Rough figures, taken from calculations and perturbed at random.

With exchange and correlation described by approximate HSE06 hybrid DFT, the binding energy of the complex for neutral pair from neutral constituents (energy released on pairing) for a defect pair of zinc-site gallium and oxygen-site chlorine in ZnO (zinc oxide) is -0.73 eV.
Here the electron injection barrier for Sc3Si5 on Si (100), with segregated Mo (remark: this method failed its lab check) is given by approximate r2SCAN with HSE06 band edges as about 0.1 eV.
The entry for a (10-13) Ru GB with S solute occupying the substitutional site with more free volume records the approximate r2SCAN meta-GGA segregation energy normalised per defect as about -0.93 eV.
Density functional theory with approximate HSE06 hybrid DFT puts the metastable (+7/+6) defect level below the bottom of the conduction band for a defect pair of oxygen-site sulfur and oxygen-site fluorine in monoclinic hafnium oxide (P21/c, No. 14) (remark: F_O–S_O(+7) is lower with its parts further apart; F_O–S_O(+7) may not be converged; a level of F_O–S_O may be missing) at about 4.74 eV.
Within approximate HSE06 hybrid DFT, the metastable (+1/0) defect level above the top of the valence band for a defect pair of oxygen-site fluorine and hafnium-site calcium in monoclinic hafnium oxide (P21/c, No. 14) (remark: the host may rearrange around Ca_Hf–F_O(+1)) comes to about 1.39 eV.
Q: What is the approximate r2SCAN meta-GGA impurity segregation energy (interface minus bulk In0.5Ga0.5As) for C_As at the In0.5Al0.5As/In0.5Ga0.5As(001) interface (1.44·10¹⁴ at./cm²)? A: -0.24 eV.
We consider a defect pair of zirconium-site germanium and oxygen-site carbon in m-zirconia, for which the approximate HSE06 hybrid DFT metastable (+2/+1) defect level below the bottom of the conduction band is 1.2 eV.
The value we adopt for the approximate PBE0 acceptor ionization energy (0/-1) of C on O's site next to interstitial K in α-quartz SiO2 (P3221) is 4.35 eV.
Method: approximate r2SCAN meta-GGA; property: activation energy of the diffusion coefficient; structure: Mg migration by the vacancy mechanism in Rh (Fm-3m, fcc, on Rh's site, paired with a vacancy of Rh); value: about 4.0 eV.
[approximate HSE06 hybrid DFT] The binding energy of the complex for (N_Si-Va_Si)⁻¹ formed from N_Si⁰ + Va_Si⁻¹ (energy released on pairing) for the nitrogen–vacancy pair in Si (silicon) is 2.3 eV.
Approximate HSE06 hybrid DFT puts the (+2/+1) defect level below the bottom of the conduction band for a defect pair of a vacant gallium site and gallium-site silicon in β-gallium oxide (C2/m, No. 12) (remark: Si_Ga–v_Ga(+2) can rearrange into a lower defect; the host may rearrange around Si_Ga–v_Ga(+2); the host may rearrange around Si_Ga–v_Ga(+1); Si_Ga–v_Ga can rearrange into a lower defect) at about 3.5 eV.
For trigonal Si3N4 (10-10)/cubic Li2AgSb (110), the valence band discontinuity ΔEv (positive if higher in Si3N4) expected from approximate r2SCAN+rVV10 with HSE06 band edges is about -2.60 eV.
The approximate HSE06 with spin–orbit coupling data give the segregation energy relative to the bulk for Sn for Ge in plane 5 (site 8, with 1 Ge and 3 Si as neighbours) at a contact of amorphous Ti0.50(Si,Ge)0.50 on Si0.5Ge0.5, wide sample 2 as -0.4 eV.
The table lists the approximate HSE06 hybrid DFT metastable (+4/+3) defect level below the bottom of the conduction band for C on O's site next to Mg on Hf's site in monoclinic HfO2 (P21/c) (remark: the host may rearrange around C_O–Mg_Hf(+4); C_O–Mg_Hf(+4) may not be converged) as about 2.10 eV.
For a tetragonal MnAl (201)/hexagonal BN (0001) Schottky contact (remark: this method failed a lab check: a barrier's change between two metals on one substrate), approximate r2SCAN+rVV10 with HSE06 band edges gives the hole injection barrier as 3.28 eV.
Next is the Si0.75Ge0.25/Si(001) heterostructure with an interfacial Ge or Si atom replaced by Bi (1.69·10¹⁴ at./cm²) (remark: the alloy is an ordered stand-in), where approximate r2SCAN meta-GGA puts the impurity segregation energy (interface minus bulk Si0.75Ge0.25) at about 0.13 eV.
System: Cl on O's site next to Na on Cu's site in Cu2O (Pn-3m) (remark: Cl_O–Na_Cu(-1) has rearranged away from the named sites; the host may rearrange around Cl_O(-1)); functional: approximate HSE06 hybrid DFT; binding energy of the complex for (Cl_O-Na_Cu)⁻¹ formed from Cl_O⁻¹ + Na_Cu⁰ (energy released on pairing): about 0.19 eV.
For a system consisting of diffusion of the Co_Ru-Va_Ru complex in Ru (ruthenium), the approximate r2SCAN meta-GGA max. ETS over solute jumps is 1.70 eV.
